Estimated by a model fitted to DFT

Crystal	Symmetry	Case	Theory	Result
Ge	Fd-3m	Br migration by the vacancy mechanism, diamond-cubic, on Ge's site, paired with a vacancy of Ge, charge +2	ML-estimated r2SCAN	migration barrier 1.52 eV
zincblende ZnSe	F-43m	O_i-W_Zn pair	ML-predicted HSE06	pair binding energy (> 0 is attractive) for Fermi energy at mid-gap 0.29 eV
zincblende CdTe	-	diffusion of interstitial beryllium, q=0	ML-HSE06	migration barrier 0.64 eV
2H-WSe2	-	Vac_Se-S_Se pair	ML-HSE06	pair binding energy (> 0 is attractive) for neutral defects 0.02 eV